| formula | space group | system | method | unrelaxed E_form [eV] |
|---|---|---|---|---|
| YbNiGe2 | Cm, No. 8 | neutral vacancy on the Yb sublattice, Yb-rich | ML-r²SCAN | 3.08 |
| La6WO12 | R-3 | neutral O vacancy, O-rich | ML-r²SCAN | 6.5 |
| UFeC2 | P4/nmm, No. 129 | neutral vacancy on the C sublattice, C-rich | ML-r²SCAN | 1.22 |
| Cu2GaAlO4 | P-3m1, No. 164 | neutral vacancy on the O sublattice, O-rich | ML-r²SCAN | 5.6 |
| Ti3As2 | P4/m, No. 83 | neutral vacancy on the Ti sublattice, Ti-rich | ML-r²SCAN | 1.94 |
| Nb15Mo6O53 | Pbam, No. 55 | neutral vacancy on the Mo sublattice, Mo-rich | ML-r²SCAN+U | 12.3 |
| TiCuSi | Pnma, No. 62 | neutral vacancy on the Si sublattice, Si-rich | ML-r²SCAN | 3.29 |
| PdCr2S4 | C2/m | neutral Cr vacancy, Cr-rich | ML-r²SCAN | 4.34 |
| Zr4Pd2H9 | P-1, No. 2 | neutral vacancy on the Pd sublattice, Pd-rich | ML-r²SCAN | 2.12 |
| Bi12SiO20 | R-3c, No. 167 | neutral vacancy on the O sublattice, O-rich | ML-r²SCAN | 3.63 |
| Ag4O | P-42_1c, No. 114 | neutral vacancy on the O sublattice, O-rich | ML-r²SCAN | 2.12 |
| GaPdSn | Pnma, No. 62 | neutral vacancy on the Ga sublattice, Ga-rich | ML-r²SCAN | 1.22 |
| BaNiP | P63/mmc | neutral P vacancy, P-rich | ML-r²SCAN | 3.64 |
| SrYGa3Sn | P3m1, No. 156 | neutral vacancy on the Sn sublattice, Sn-rich | ML-r²SCAN | 2.28 |
| Ba2Zr9Si9Ni4 | C2/m, No. 12 | neutral vacancy on the Ni sublattice, Ni-rich | ML-r²SCAN | 1.65 |
| SnSe2 | P-3m1 | neutral Sn vacancy, Sn-rich | ML-r²SCAN+rVV10 | 4.07 |
| Ti2V2N3 | C2/m, No. 12 | neutral vacancy on the Ti sublattice, Ti-rich | ML-r²SCAN | 4.23 |
| CaIn | Cmcm | neutral Ca vacancy, Ca-rich | ML-r²SCAN | 2.29 |
| Hf2TcWO8 | P2_1/c, No. 14 | neutral vacancy on the W sublattice, W-rich | ML-r²SCAN | 7.8 |
| LaCoGa | Pnma, No. 62 | neutral vacancy on the Co sublattice, Co-rich | ML-r²SCAN | 0.67 |
| filled skutterudite NdOs4As12 | - | neutral vacancy on the Os sublattice, Os-rich | ML-r²SCAN | 2.27 |
| Ag7TaO6 | R3, No. 146 | neutral vacancy on the O sublattice, O-rich | ML-r²SCAN | 3.14 |
| CuTa2O6 | Pbcn | neutral Cu vacancy, Cu-rich | ML-r²SCAN | 4.83 |
| Zr5TiN6 | C2/m, No. 12 | neutral vacancy on the Zr sublattice, Zr-rich | ML-r²SCAN | 3.67 |
| SrBiAuSe3 | P2_1/m, No. 11 | neutral vacancy on the Au sublattice, Au-rich | ML-r²SCAN+rVV10 | 0.91 |
| Y2Hf2TaMn3Pd16 | P6_3/mmc, No. 194 | neutral vacancy on the Hf sublattice, Hf-rich | ML-r²SCAN | 4.08 |
| CuAl2O4 | Fd-3m, No. 227 | neutral vacancy on the Al sublattice, Al-rich | ML-r²SCAN | 12.1 |
| WC-type TaAs | - | neutral vacancy on the Ta sublattice, Ta-rich | ML-r²SCAN | 3.61 |
| KLiPu2O4 | Cmcm, No. 63 | neutral vacancy on the O sublattice, O-rich | ML-r²SCAN | 6.3 |
| Ba3SnO | Pm-3m | neutral O vacancy, O-rich | ML-r²SCAN+rVV10 | 7.3 |
| V6AlS2 | C2/m, No. 12 | neutral vacancy on the vanadium sublattice, V-rich | ML-r²SCAN | 1.53 |
| Al2Fe3Ge2C | P4mm, No. 99 | neutral vacancy on the Al sublattice, Al-rich | ML-r²SCAN | 2.01 |